Surrogate-model predictions

ML-predicted HSE06 run on polar orthorhombic hafnia (#29), As substitutional on O adjacent to a Be interstitial defect finished: binding energy ((As_O-Be_i) (q = +5) formed from As_O (q = +3) + Be_i (q = +2), positive means attraction) = -0.63 eV